Estimated by a model fitted to DFT

| formula | symmetry | case | method | result |
|---|---|---|---|---|
| diamond-cubic Ge | - | B on Ge's site next to O on Ge's site | surrogate HSE06 | binding energy (positive if they attract) (between neutral defects) 0.73 eV |
| HfZrO4 | Pc | Zn on Hf's site next to a vacancy of Hf, an ordered alloy | ML-estimated HSE06 | binding energy of the pair in charge state -1 1.06 eV |
| diamond (C) | - | substitutional Al on the C sublattice next to Nb on the C site | ML-predicted HSE06 | energy lowering upon pairing, Al_C(-1) + Nb_C(-1) → Al_C–Nb_C(-2) -0.76 eV |
| fluorite CeO2 | - | P on O's site next to Ta on Ce's site | surrogate HSE06 | binding energy of the neutral pair 2.39 eV |